## ordered BeSnAs1.5P0.5 (C2), interstitial hydrogen, in the growth environment that most promotes this defect
ML-r2SCAN with HSE06 band edges results
remark: further charges may be stable
E_f(q = -1, EF = E_VBM): 2.95 eV

## indium gallium zinc oxide (ZnInGaO4) (R3m), magnesium substitutional on indium, in the growth environment that most promotes this defect
ML-r2SCAN with HSE06 band edges results
remark: further charges may be stable
E_f(q = -1, EF = E_VBM): 2.70 eV

## RhThSb (F-43m), nitrogen substitutional on antimony, in the growth environment that most promotes this defect
ML-r2SCAN with HSE06 band edges results
remark: further charges may be stable
E_f(q = -1, EF = E_VBM): 5.10 eV

## indium monotelluride (InTe) (R-3m), fluorine substitutional on tellurium, in the growth environment that most promotes this defect
ML-r2SCAN+rVV10 with HSE06 band edges results
remark: further charges may be stable
E_f(q = -1, EF = E_VBM): 1.67 eV